Machine-learning estimates:

| formula | space group | functional | result |
|---|---|---|---|
| Pt$_2$Ni$_7$ | C2/m | ML-r2SCAN meta-GGA | Ranganathan–Ostoja-Starzewski anisotropy index 0.62 |
| Hf$_2$Mn$_3$Si | C2/m | ML-r2SCAN meta-GGA | elastic constant C$_{33}$ 246 GPa |
| Rh$_6$Pt$_2$In | C2/m | ML-r2SCAN meta-GGA | ρλ along the most favorable axis 8.2 ×10⁻¹⁶ Ω m² |
| RbTiPaTe3 | Cmcm | ML-r2SCAN meta-GGA | estimated band gap in the presence of spin-orbit coupling 0.02 eV |